TlBBi2NiSi3O13 (space group #1) / ML-r2SCAN meta-GGA / elastic shear modulus 48 GPa